Estimates, from a fitted model

Columns: ML-estimated coefficient of linear thermal expansion [10⁻⁶/K]; ML-estimated formation energy [eV/atom]; ML-estimated Young modulus [GPa]; ML-estimated compression modulus [GPa]
CInYb3 is 12.3 -0.51 104 65
GdK3O8V2 is 19.3 -2.72 61 49.8
Ca0.8La0.2Ti0.6Fe0.4O3 is 9.7 -3.13 211 168
CsGaSiO4 [Pna21] is 12.3 -2.70 66 43.8
Be4B0.95Si0.05 is 9.7 -0.06 315 135
AlCo2O5Sb is 9.2 -1.93 128 109
Mg0.9Ca0.1S is 15.8 -1.80 116 73
Cs4O22P2Se5 is 27.7 -1.50 31.4 25.7